# Learned estimates of DFT results for real and hypothetical materials (not calculations)

We ran ML-r2SCAN meta-GGA on Si2Tl3Sn2 in C2/m, #12 and found that its C_abs/V of a small sphere in water (700–1350 nm) is 3.9 μm²/μm³.
We ran ML-r2SCAN meta-GGA on Sr2Ir5Ge4 in Fmmm, #69 and found that its C_abs/V of a small sphere in water (700–1350 nm) is 5.2 μm²/μm³.
We ran ML-r2SCAN+rVV10 on Ba3Rh4Sb4 in C2/m, #12 and found that its C_abs/V of a small sphere in water (700–1350 nm) is 7.5 μm²/μm³.
We ran ML-r2SCAN meta-GGA on Cr2Sn3 in P6_3/mmc, #194 and found that its C_abs/V of a small sphere in water (700–1350 nm) is 3.9 μm²/μm³.
We ran ML-r2SCAN meta-GGA on Sr2Ir2ZnGa in Ibam, #72 and found that its C_abs/V of a small sphere in water (700–1350 nm) is 4.7 μm²/μm³.
When Ta3BiPd2 in Pnnm, #58 is calculated with ML-r2SCAN meta-GGA, the C_abs/V of a small sphere in water (700–1350 nm) is 4.5 μm²/μm³.
We ran ML-r2SCAN meta-GGA on Ir3Ni2 in P-6m2, #187 and found that its C_abs/V of a small sphere in water (700–1350 nm) is 2.2 μm²/μm³.
We ran ML-r2SCAN meta-GGA on Nb5Al5Au12 in Cmmm, #65 and found that its C_abs/V of a small sphere in water (700–1350 nm) is 4.8 μm²/μm³.
We ran ML-r2SCAN meta-GGA on RhAuGe in P6_3/mmc, #194 and found that its C_abs/V of a small sphere in water (700–1350 nm) is 5.8 μm²/μm³.
We ran ML-r2SCAN meta-GGA on ordered Cs2Ge0.5Si0.5Ba in I-4m2, #119 and found that its C_abs/V of a small sphere in water (700–1350 nm) is 7.7 μm²/μm³.
We ran ML-r2SCAN meta-GGA on Ba24V2In3Ni9Sn in P4/mmm, #123 and found that its C_abs/V of a small sphere in water (700–1350 nm) is 7.0 μm²/μm³.
When LaTi4In4Pd17O in R3m, #160 is calculated with ML-r2SCAN meta-GGA, the C_abs/V of a small sphere in water (700–1350 nm) is 4.1 μm²/μm³.